Estimated by a model fitted to DFT

According to ML-predicted r2SCAN+rVV10, Pd₃B (001) [Pnma] covered by Ir₂Si (001) [Pnma] has a W_sep of 3.94 J m-2.
At the ML-predicted r2SCAN+rVV10 level, Cmcm ZrSi2(021) on Pm-3m Ni3Si(111) shows a W_sep of 3.38 J m-2.
At the ML-predicted r2SCAN+rVV10 level, Fd-3m CoCr2O4(110) on F-43m AlAs(110) shows a W_sep of 1.91 J m-2.
At the ML-predicted r2SCAN+rVV10 level, LaRu₂ (111) [Fd3̄m] covered by Pm (0001) [P6₃/mmc] shows a W_sep of 2.48 J m-2.